(001) TiNbN$_{2}$ surface (space group I4mm)
functional: ML-DFT-r2SCAN
directionally averaged tensile surface stress: 4.22 N/m

NiCuZn$_{5}$ (space group P4/mmm)
functional: ML-DFT-r2SCAN
tensile modulus: 104 GPa

RhPtGe2 (space group Pmc21)
functional: ML-DFT-r2SCAN
energy width ΔE of the hyperbolic window: 0.025 eV

Pd$_{3}$GaSb$_{2}$ (space group Cmmm)
functional: ML-DFT-r2SCAN
lightness in the CIE L*a*b* color space: 84.6